ML estimates (not simulated directly).

tin sesquioxide (P21/c, #14), Cu_i
functional: an ML model of the study of a defect (r2SCAN+rVV10, against HSE06's band edges)
remark: further charges may be stable
defect's formation energy in mid-gap, under the growth that favours it: 1.37 eV

PZT 75/25 (P1, #1), Ta_Ti, at the allowed chemical potentials that minimize its formation energy
functional: ML-r2SCAN with HSE06 band edges
remark: further charges may be stable
formation energy with Fermi level in mid gap: -0.35 eV

CaSb6O4(PO4)4 (P-1, #2), Va_Ca, at the allowed chemical potentials that minimize its formation energy
functional: ML-r2SCAN with HSE06 band edges
remark: further charges may be stable
formation energy with Fermi level in mid gap: 0.26 eV

As2SeTe2 (P21/c, #14), Cl_Se, at the allowed chemical potentials that minimize its formation energy
functional: ML-r2SCAN+rVV10 with HSE06 band edges
remark: further charges may be stable
formation energy with Fermi level in mid gap: 0.74 eV

lithium bismuth sulfide (LiBiS2) (R-3m, #166), Va_S, at the allowed chemical potentials that minimize its formation energy
functional: ML-r2SCAN+rVV10 with HSE06 band edges
remark: further charges may be stable
formation energy with Fermi level in mid gap: 0.77 eV

ordered Hg0.25Mg0.75S (P-43m, #215), H_i, at the allowed chemical potentials that minimize its formation energy
functional: ML-r2SCAN+rVV10 with HSE06 band edges
remark: further charges may be stable
formation energy with Fermi level in mid gap: 1.12 eV

CaZrO3 (Pm-3m), Ca vacancy, in the growth that favours it most
functional: ML-r2SCAN with HSE06 band edges
remark: further charges may be stable
formation energy with Fermi level in mid gap: -0.19 eV

strontium titanium oxide (Sr2Ti3O8) (C2/m, #12), F_O, at the allowed chemical potentials that minimize its formation energy
functional: ML-r2SCAN with HSE06 band edges
remark: further charges may be stable
formation energy with Fermi level in mid gap: -1.34 eV

magnesium zinc telluride (MgZn2Te3) (Cc, #9), H_i
functional: an ML model of the study of a defect (r2SCAN+rVV10, against HSE06's band edges)
remark: further charges may be stable
defect's formation energy in mid-gap, under the growth that favours it: 1.86 eV

ordered AlSb0.125As0.875 (F-43m, #216), C_Sb, at the allowed chemical potentials that minimize its formation energy
functional: ML-r2SCAN with HSE06 band edges
remark: further charges may be stable
formation energy with Fermi level in mid gap: 0.66 eV

skutterudite iridium triarsenide, Pb_As, at the allowed chemical potentials that minimize its formation energy
functional: ML-r2SCAN with HSE06 band edges
remark: further charges may be stable
formation energy with Fermi level in mid gap: 0.54 eV

La2Nb6Si3O18 (P2/m, #10), N_i
functional: an ML model of the study of a defect (r2SCAN, against HSE06's band edges)
remark: further charges may be stable
defect's formation energy in mid-gap, under the growth that favours it: 2.89 eV

intermetallic SrMgSn (R3, #146), Sn_i, at the allowed chemical potentials that minimize its formation energy
functional: ML-r2SCAN with HSE06 band edges
remark: further charges may be stable
formation energy with Fermi level in mid gap: 2.16 eV

yttrium borate (Pnma, #62), Be_B, at the allowed chemical potentials that minimize its formation energy
functional: ML-r2SCAN with HSE06 band edges
remark: further charges may be stable
formation energy with Fermi level in mid gap: 0.11 eV

barium gold gallium sulfide (BaAu3GaS4) (Pc, #7), N_S, at the allowed chemical potentials that minimize its formation energy
functional: ML-r2SCAN with HSE06 band edges
remark: further charges may be stable
formation energy with Fermi level in mid gap: 3.02 eV

triclinic CaSi2O5, N_O, at the allowed chemical potentials that minimize its formation energy
functional: ML-r2SCAN with HSE06 band edges
remark: further charges may be stable
formation energy with Fermi level in mid gap: 1.16 eV

indium gallium arsenide (InGa2As3) (Cc, #9), Tm_In, at the allowed chemical potentials that minimize its formation energy
functional: ML-r2SCAN+rVV10 with HSE06 band edges
remark: further charges may be stable
formation energy with Fermi level in mid gap: 1.99 eV

SrSc2Ga2Te3Se4 (Fddd, #70), Se_i, at the allowed chemical potentials that minimize its formation energy
functional: ML-r2SCAN+rVV10 with HSE06 band edges
remark: further charges may be stable
formation energy with Fermi level in mid gap: 1.28 eV

ordered In0.125Ga0.875As (F-43m, #216), H_i
functional: an ML model of the study of a defect (r2SCAN, against HSE06's band edges)
remark: further charges may be stable
defect's formation energy in mid-gap, under the growth that favours it: 1.98 eV

Mg2Sn2SbP3 (C2, #5), B_i
functional: an ML model of the study of a defect (r2SCAN, against HSE06's band edges)
remark: further charges may be stable
defect's formation energy in mid-gap, under the growth that favours it: 3.69 eV

ZrGeO4 (I41/a), Ge vacancy, in the growth that favours it most
functional: ML-r2SCAN with HSE06 band edges
remark: further charges may be stable
formation energy with Fermi level in mid gap: 4.10 eV

Li2Sr2HfSe5 (C2/m), interstitial Co
functional: an ML model of the study of a defect (r2SCAN, against HSE06's band edges)
remark: further charges may be stable
defect's formation energy in mid-gap, under the growth that favours it: 0.62 eV

BaCuScTe2Se (Cmcm, #63), La_Ba, at the allowed chemical potentials that minimize its formation energy
functional: ML-r2SCAN+rVV10 with HSE06 band edges
remark: further charges may be stable
formation energy with Fermi level in mid gap: 0.39 eV

potassium antimonide (KSb) (P21/c, #14), Mg_Sb, at the allowed chemical potentials that minimize its formation energy
functional: ML-r2SCAN+rVV10 with HSE06 band edges
remark: further charges may be stable
formation energy with Fermi level in mid gap: 1.48 eV

sodium calcium manganese oxide (NaCaMnO4) (Pnma, #62), F_O, at the allowed chemical potentials that minimize its formation energy
functional: ML-r2SCAN with HSE06 band edges
remark: further charges may be stable
formation energy with Fermi level in mid gap: 0.90 eV

Cd2TeSe (P-4m2), N on Se's site, in the growth that favours it most
functional: ML-r2SCAN+rVV10 with HSE06 band edges
remark: further charges may be stable
formation energy with Fermi level in mid gap: 2.92 eV

eulytite (bismuth orthosilicate), Au_i
functional: an ML model of the study of a defect (r2SCAN, against HSE06's band edges)
remark: further charges may be stable
defect's formation energy in mid-gap, under the growth that favours it: 2.81 eV

barium bismuth sulfide (Ba3Bi2S6) (R-3c, #167), H_i
functional: an ML model of the study of a defect (r2SCAN, against HSE06's band edges, with one trapped carrier's self-interaction removed)
remark: further charges may be stable
defect's formation energy in mid-gap, under the growth that favours it: 0.94 eV

GaAlAsP (R3m, #160), Si_Ga
functional: an ML model of the study of a defect (r2SCAN, against HSE06's band edges)
remark: further charges may be stable
defect's formation energy in mid-gap, under the growth that favours it: 0.23 eV

Ga7AsSe20 (Cm, #8), Ge_Ga, at the allowed chemical potentials that minimize its formation energy
functional: ML-r2SCAN with HSE06 band edges
remark: further charges may be stable
formation energy with Fermi level in mid gap: 0.56 eV

magnesium zirconium nitride (MgZrN2) (I41/amd, #141), Al_Zr, at the allowed chemical potentials that minimize its formation energy
functional: ML-r2SCAN with HSE06 band edges
remark: further charges may be stable
formation energy with Fermi level in mid gap: 2.06 eV

strontium tungsten oxide (Sr7W4O19) (C2/m, #12), N_O
functional: an ML model of the study of a defect (r2SCAN, against HSE06's band edges)
remark: further charges may be stable
defect's formation energy in mid-gap, under the growth that favours it: 1.66 eV